- intermetallic BaSr2AgRu [P-1, no. 2]: ML-r2SCAN N(EF) 0.67 per eV per atom
- intermetallic Ti5Cu4Zn [P4/mmm, no. 123]: ML-r2SCAN N(EF) 0.59 per eV per atom
- Sr2Ni2GeSi [P4mm]: ML-r2SCAN N(EF) 0.62 per eV per atom
- ScMg2Al [Fm-3m]: ML-r2SCAN N(EF) 0.39 per eV per atom
- intermetallic Hf3PdIn7 [Pnma, no. 62]: ML-r2SCAN N(EF) 0.33 per eV per atom
- Ba9Ca3Zn8Cu16 [P-43m]: ML-r2SCAN N(EF) 0.55 per eV per atom
- intermetallic YPt4Fe [Pmma, no. 51]: ML-r2SCAN N(EF) 0.43 per eV per atom
- intermetallic NaLa5Ni2Rh [I4/mcm, no. 140]: ML-r2SCAN N(EF) 0.9 per eV per atom
- Ti5ZnIn2 [I4/mmm]: ML-r2SCAN N(EF) 0.70 per eV per atom
- intermetallic Tb5Ni2In4 [Pbam, no. 55]: ML-r2SCAN N(EF) 0.61 per eV per atom
- intermetallic La13Fe3Ir4Rh4 [P2_1/m, no. 11]: ML-r2SCAN N(EF) 0.57 per eV per atom
- intermetallic CaPtGa6 [P4/mmm, no. 123]: ML-r2SCAN N(EF) 0.27 per eV per atom